{"compound": "HfZn₄P₄(110) surface", "space_group": "I-42d, #122", "method": "ML-DFT (r2SCAN)", "surface energy [J/m²]": 0.6}
{"compound": "VO2", "space_group": "P4/ncc", "system": "neutral O vacancy, O-rich", "method": "ML-r²SCAN+U", "formation energy [eV]": 3.8}
{"compound": "interface of CdTe with In₀.₃₁₂₅Ga₀.₆₈₇₅Sb, strained to InAs (110)", "method": "ML-HSE06 with spin–orbit coupling", "remark": "this method failed a lab check", "electron barrier from the first layer into the second [eV]": -0.1}
{"compound": "interface of Ba₀.₅Sr₀.₅HfO₃ with La₀.₅Y₀.₅ScO₃, strained to LaScO₃ (001)", "method": "an ML model of a dielectric-dependent hybrid with spin–orbit coupling", "remark": "this method failed a lab check", "hole barrier from the first layer into the second [eV]": -0.5}